However they are worded, all statements below give machine-learned estimates of the named method's results, not calculations or measurements. Some random noise has been added.

The entry for an interstitial S atom at the boundary between Ge(110) and a film of Rh (fcc) (remark: an idealized interface) records the ML-estimated DFT (r2SCAN) dopant segregation energy (positive if the dopant prefers the semiconductor interior to every interface site) as -1.3 eV.
Entry for the Ce(111)/TiSi$_{2}$(111) (C54 structure) boundary decorated with P at a dose of 1.2e15 cm^-2 (remark: not checked against measurements): ML-estimated DFT (r2SCAN) relaxed separation work (lower of the values for leaving the impurity on the film or on the substrate) = 0.37 J/m2.
The table lists the ML-estimated DFT (r2SCAN) segregation energy (minimum dopant energy over interface sites minus its energy within the semiconductor) for Bi occupying one Si site at the Pt$_{7}$Cu/Si(110) interface (remark: an idealized interface) as about -0.7 eV.
For interstitial Ni at the PtGe/Si(001) interface (remark: an idealized interface), we find the ML-estimated DFT (r2SCAN) segregation energy (best interface site versus semiconductor bulk, negative values favour pile-up) to be about -1.0 eV.
If ML-estimated DFT (r2SCAN) is used for the Cr(110)-on-NbO(110) (niobium monoxide type) interface carrying 5.3 P atoms per square nanometre (remark: not checked against measurements), the resulting impurity-modified work of separation is about 2.7 J/m2.
Result for interstitial Na at the Si(001) face beneath a layer of Lu$_{5}$Si$_{3}$ (remark: an idealized interface), ML-estimated DFT (r2SCAN) level, bulk-to-interface segregation energy: about -1.4 eV.
For the Re(Ti)-Wᵢ complex in anatase (TiO₂), the ML-estimated hybrid DFT (HSE06) Eb for neutral pair from neutral constituents (energy released on pairing) is 3.0 eV.
With the ML-estimated hybrid DFT (HSE06) functional, the pairing energy (positive means attraction) for neutral pair from neutral constituents for the Fe–Mo complex (Fe$_{\mathrm{Zr}}$–Mo$_{\mathrm{i}}$) in zircon (ZrSiO$_{4}$) works out to 9.07 eV.
Note on the nitrogen-niobium pair (N_i–Nb_Zn) in ZnTe (zinc telluride) (F-43m): association energy (neutral defects, positive means attraction) with ML-estimated hybrid DFT (HSE06) is 4.7 eV.
In ML-estimated DFT (r2SCAN), the work of separation (relaxed separated slabs minus the joined interface, per unit area, with the impurity on its preferred side) associated with a layer of W(110) on a substrate of CaZrO$_{3}$(001) (orthorhombic perovskite type) with an amount of S equivalent to 1/2 ML sandwiched between them (remark: not checked against measurements) is 0.13 J/m2.
The entry for the CuPd(110)/Hf-terminated SrHfO$_{3}$(101) (orthorhombic perovskite type) junction incorporating 7.5 B atoms per square nanometre (remark: not checked against measurements) records the ML-estimated DFT (r2SCAN) work of separation after relaxation as 1.8 J/m2.
Here the work of separation (relaxed, with the impurity staying on whichever surface gives the lower energy) for Pb(111) bonded to MgF$_{2}$(110) (rutile type) with H at 9.5 atoms per nm² in between (remark: not checked against measurements) is given by ML-estimated DFT (r2SCAN) as 0.1 J/m2.
The short answer is that the ML-estimated hybrid DFT (HSE06) complex binding energy (> 0 is attractive) for neutral defects for the Zr<sub>i</sub>–F<sub>i</sub> pair in zincblende SiGe (long-range-ordered alloy) is 1.37 eV.
For Zn at a site normally held by Ge at the interface between Hf and Ge(001) (remark: an idealized interface), the bulk-to-interface transfer energy (dopant energy at the best interface site minus that in the semiconductor) at the ML-estimated DFT (r2SCAN) level of theory is about -1.2 eV.
Within the ML-estimated DFT (r2SCAN) approximation, the segregation energy (energy change on moving the dopant from inside the semiconductor to its most stable interface site) for an extra B atom between lattice sites at an interface site in the CaGe$_{2}$/Si(111) stack (remark: an idealized interface) takes the value -1.2 eV.
Checked the ML-estimated hybrid DFT (HSE06) Eb (neutral defects, energy released on pairing) for Bi on O's site next to Ca on Ti's site in anatase TiO2 (I41/amd) and got 3.0 eV.
As for a substitutional aluminum impurity at the indium site neighboring zirconium in an interstitial position in indium gallium zinc oxide (P2/m, monoclinic, ordered alloy phase), the binding energy (isolated defects minus complex) for neutral pair from neutral constituents with ML-estimated hybrid DFT (HSE06) comes out at 1.71 eV.
ML-estimated hybrid DFT (HSE06) pairing energy (positive if bound) for neutral defects for a defect pair of a Sc-on-Zn substitution and a vacant O site in B4 ZnO: about 0.28 eV.
